Formula; Space group; Method; Remark; Result
Cs2MgSiS4; Fddd; ML-r2SCAN+rVV10; -; effective mass of a hole (m*h) 2.67 m₀
Cr(100) [Im-3m]/CdGeAs2(110) [I-42d] stack; -; ML-r2SCAN+rVV10 with HSE06 band edges; this method failed a lab check; φBn 0.04 eV
CuAu3(111) [Pm-3m] on a ZrGeO4(001) [I41/a] substrate; -; ML-r2SCAN+rVV10; this method failed a lab check; work of separation per unit area 0.65 J m⁻²
MnTiPbO6; P42nm; ML-r2SCAN+U; without LO-TO splitting; maximum zone-center phonon frequency (no LO-TO splitting) 759 cm⁻¹